compound	method	remark	n-type Schottky barrier height [eV]
monolayer Bi2Se3 on CuZn(110)	ML-r2SCAN+rVV10 with HSE06 band edges	this method failed a lab check	-0.81